{"formula": "Ba3V4Ag3(011) slab", "sg": "P-1, No. 2", "xc": "ML-r2SCAN meta-GGA", "surface energy [J/m2]": 0.54}
{"formula": "La2Er3B3O12", "sg": "R3, No. 146", "case": "B antisite on the La site, in the growth that favours it most", "xc": "ML-r2SCAN with HSE06 band edges", "remark": "further charges may be stable", "formation energy with Fermi level in mid gap [eV]": 2.96}
{"formula": "Al5Ge3", "sg": "P63/mcm, No. 193", "xc": "ML-r2SCAN meta-GGA", "remark": "without LO-TO splitting", "highest zone-center phonon frequency [cm-1]": 344}
{"formula": "Zn2O(SO4)", "sg": "C2/m, No. 12", "case": "(100) slab, from the bulk band edges", "xc": "ML-HSE06 hybrid DFT", "ionization energy [eV]": 8.41}
{"formula": "largely disordered Zr3Zn on amorphous Al2O3 with 4.5 O/nm² between them", "xc": "ML-r2SCAN meta-GGA", "remark": "a learned potential made the glass", "unrelaxed work of separation [J/m²]": 3.05}
{"formula": "rhombohedral KLaO2 (10-14) on a trigonal SrMg2N2 (10-11) substrate", "xc": "ML-r2SCAN+rVV10 with HSE06 band edges", "valence offset (film less substrate) [eV]": -2.12}
{"formula": "NiAu2O4", "sg": "I41/amd, No. 141", "xc": "ML-r2SCAN+U and HSE06", "static dielectric constant": 7.9}
{"formula": "CdB4S7", "sg": "C2, No. 5", "xc": "ML-r2SCAN meta-GGA", "electronic permittivity by r2SCAN": 6.28}
{"formula": "BaNb2O6", "sg": "P4/m, No. 83", "case": "Nb monovacancy, in the growth that favours it most", "xc": "ML-r2SCAN with HSE06 band edges", "remark": "further charges may be stable", "formation energy with Fermi level in mid gap [eV]": 4.63}
{"formula": "ZnWO4", "sg": "P2/c, No. 13", "case": "substitutional Al impurity at the Zn site, in the growth that favours it most", "xc": "ML-r2SCAN with HSE06 band edges", "remark": "further charges may be stable", "formation energy with Fermi level in mid gap [eV]": -0.83}
{"formula": "LaWGaO6(001) slab", "sg": "P21, No. 4", "xc": "ML-r2SCAN meta-GGA", "surface energy [J/m2]": 0.92}
{"formula": "a-As13Sb11Te45Se31", "xc": "ML-r2SCAN+D3", "remark": "a learned potential made the glass", "formation energy [eV/atom]": 0.03}
{"formula": "Ta3Zr/a-HfO2", "xc": "ML-r2SCAN meta-GGA", "remark": "a learned potential made the glass; this method failed a lab check", "effective work function [eV]": 3.60}
{"formula": "ScRh4CuIn2(211) slab", "sg": "P4/mmm, No. 123", "xc": "ML-RPBE", "adsorption energy of N by RPBE [eV]": -0.18}
{"formula": "Al9O14", "sg": "C2/m, No. 12", "xc": "ML-r2SCAN meta-GGA", "plasma frequency [eV]": 0.78}
{"formula": "ScNi9Mg2", "sg": "I4/mmm, No. 139", "xc": "ML-r2SCAN meta-GGA", "bulk modulus [GPa]": 154}
{"formula": "Cu2SiSe4", "sg": "I-42m", "xc": "ML-r2SCAN meta-GGA", "shear modulus [GPa]": 11.3}
{"formula": "interface of β-Al0.25In0.25Ga1.5O3 with β-Ga0.75Al1.25O3, (001) orientation, at the in-plane lattice constant of β-Al1.25Ga0.75O3", "xc": "an ML model of a dielectric-dependent hybrid + spin-orbit coupling", "remark": "this method failed a lab check", "electron barrier from the first layer into the second [eV]": 1.29}
{"formula": "Ba3Ge3Sb2AsP3", "sg": "P4mm", "xc": "ML-rev-vdW-DF2", "formation energy [eV/atom]": -0.59}
{"formula": "Ta2N", "sg": "C2/m, No. 12", "case": "neutral N monovacancy, N-rich", "xc": "ML-r2SCAN meta-GGA", "formation energy [eV]": 3.09}
{"formula": "GaTa3N6", "sg": "P21/m, No. 11", "xc": "ML-r2SCAN meta-GGA", "hole mass [m_e]": 1.15}
{"formula": "Mg3RbTe4", "sg": "C2/m, No. 12", "xc": "ML-r2SCAN meta-GGA", "formation energy [eV/atom]": -1.00}
{"formula": "monolayer WSe2 in contact with Au (110)", "xc": "ML-r2SCAN+rVV10 with HSE06 band edges", "remark": "this method failed a lab check", "electron barrier [eV]": 0.72}
{"formula": "interface of CdS with Ga0.25In0.75As, (001) orientation, at the in-plane lattice constant of InP", "xc": "ML-HSE06 + spin-orbit coupling", "remark": "this method failed a lab check", "electron barrier from the first layer into the second [eV]": -0.22}